Estimates, from a fitted model

Columns: ML-estimated compression modulus [GPa]; ML-estimated heat of formation [eV atom⁻¹]; ML-estimated highest zone-center phonon frequency [cm-1]; ML-estimated thermal conductivity κ [W/(m K)]
CrNa2SO5 (No. 15): 57, -2.05, 1194, 2.24
MoC: 351, -0.19, 591, 130
Ga6Sb: 52, -0.05, 228, 16.6
Sn3As4: 48.1, -0.10, 198, 12.5
Gd0.75Ho0.25Pd3B0.44: 149, -0.80, 394, 18.0
Li5Al3: 36.3, -0.15, 407, 52
Er2Sn4CN6: 80, -0.53, 1261, 3.05
LiYbWF10: 40.7, -3.33, 770, 1.50
Si3Sb2Se9: 22.6, -0.43, 530, 1.19
Sr3SnPtSe3S4: 45.0, -1.38, 347, 0.71
LaSnAu2: 86, -0.73, 133, 16.1
P63/mmc V3InC2: 190, -0.46, 685, 23.9
ZrF2: 85, -3.28, 472, 7.0
B2HfSe2Te13Zn10: 38.2, -0.51, 515, 1.54
Ni12Te: 172, -0.04, 281, 34.0
Zn2P: 69, -0.25, 307, 4.08
HfSiS4: 49.8, -1.30, 579, 2.72
V0.01Ta2.99Te4: 55, -0.42, 227, 1.67
Zr0.92Hf0.08Ge: 131, -0.91, 278, 9.8
PtCuO2: 185, -0.67, 667, 12.5
Au3Ag4: 132, -0.04, 159, 261
Co2.91Pt0.09C: 241, 0.06, 635, 10.8
Ag2IrO3: 133, -0.53, 610, 3.41
Ni7.04Fe1.96Te8 (No. 225): 62, -0.26, 240, 10.2
Rb3Sn2Br11: 11.7, -1.39, 218, 0.58
Er2Co6Ir2O15: 170, -1.73, 702, 3.37
MnRhSi: 146, -0.64, 404, 10.5
BaNi3O4: 91, -1.63, 639, 4.45
NaCaF3: 57, -3.72, 416, 3.66
RbSrFe4Sb4: 46.0, -0.31, 256, 1.81
Sr3Cl4: 28.2, -2.45, 209, 9.0
V0.8W0.2: 190, -0.04, 277, 38.3